1. Pa2O2Cl5 [Cmmm, no. 65]: ML-r²SCAN+rVV10 estimated band gap Eg 0.00 eV
2. Y6P2N [P21/c, no. 14]: ML-r²SCAN ΔHf -1.21 eV per atom
3. Al4NbPt3Ca2 [Imm2, no. 44]: ML-r²SCAN shear modulus μ 35.5 GPa
4. interface between Cu3Au (111) and LaScO3 (001) (orthorhombic perovskite structure): ML-r²SCAN+rVV10 (remark: this method failed a lab check) interface separation energy 1.13 J/m2
5. SrPuO8Se2 [P-1, no. 2]: ML-r²SCAN+U+rVV10 ΔHf -2.03 eV per atom
6. amorphous Ta59W23Te18 oxide: ML-r²SCAN+rVV10 (remark: a learned potential made the glass) density 6.63 g/cm3
7. Au3Pd12Sb [P4/mmm, no. 123]: ML-r²SCAN bulk resistivity at room temperature 19.5 μΩ cm
8. amorphous Ca71Ti29 oxynitride with 21% N: ML-r²SCAN+rVV10 (remark: a learned potential made the glass) density 3.17 g/cm3
9. IrSn2 on F-terminated diamond(111): ML-r²SCAN with HSE06 band edges (remark: this method failed a lab check) barrier height ΦBn 0.84 eV
10. Cd3Si2Ag6SnSe12 [I-42m, no. 121], silver on the cadmium site: ML-r²SCAN+rVV10 with HSE06 band edges (remark: further charges may be stable) (−/0) acceptor level above the valence band 0.13 eV
11. amorphous Si9As10S81 (at.%): ML-r²SCAN+D3 (remark: a learned potential made the glass) estimated Eg excluding tail states 2.44 eV
12. P4/mmm TiAl(101) on Fm-3m AgCl(110): ML-r²SCAN+rVV10 (remark: this method failed a lab check) work of separation per unit area 2.07 J/m2
13. V15TiO24 [P1, no. 1]: ML-r²SCAN+U estimated band gap Eg 0.41 eV
14. amorphous Al2O3–Lu2O3–SiO2 (46.2 mol% Al2O3, 42.5 mol% Lu2O3, 11.3 mol% SiO2): ML-r²SCAN+rVV10 (remark: a learned potential made the glass) modulus of elasticity 123 GPa
15. Sn4ErPr3O14 [Fd-3m, no. 227]: ML-r²SCAN ε(0) 17.6
16. Rh2Mg3Ge2 [Immm, no. 71]: ML-r²SCAN bulk modulus B 95 GPa